{"compound": "monoclinic Co1 Ge2 Ti2", "space_group": "#12", "method": "ML-r2SCAN", "formation enthalpy [eV/atom]": -0.55}
{"compound": "Mg2Ge(110) deposited on La2SiO5(010)", "method": "ML-r2SCAN+rVV10 with HSE06 band edges", "VBO (Mg2Ge − La2SiO5) [eV]": 4.40}
{"compound": "bilayer MnSb2F12", "method": "ML-r2SCAN+rVV10", "remark": "this method failed a lab check", "work of separation [J m⁻²]": 0.279}
{"compound": "Ga solute in Ag at 400 K", "method": "ML-r2SCAN", "grain boundary segregation free energy [eV]": -0.18}
{"compound": "monoclinic H4 N1 O2 P1", "space_group": "#14", "system": "(100) face, from the bulk band edges", "method": "ML-HSE06", "valence band maximum below the vacuum level [eV]": 6.62}
{"compound": "Lu6ZrF2", "space_group": "Pmc21", "system": "(010) surface", "method": "ML-r2SCAN+rVV10", "electron work function [eV]": 3.20}
{"compound": "Si0.9375Ge0.0625/Si0.96875Ge0.03125 on InP(001)", "method": "ML-HSE06 with spin–orbit coupling", "remark": "this method failed a lab check", "CBO (Si0.96875Ge0.03125 − Si0.9375Ge0.0625) [eV]": 0.00}
{"compound": "monoclinic Ag5 La1 Sc7", "space_group": "#11", "method": "ML-r2SCAN", "plasma frequency ωp [eV]": 1.87}